Estimates from a network trained on simulations for known or invented materials (not first-principles results)

non-crystalline Al$_{31.2}$Si$_{5.8}$Ge$_{1.5}$O$_{61.5}$ by ML-r2SCAN with HSE06's shift (remark: a learned potential made the glass; this method failed a lab check) -> refractive index at 633 nm 1.658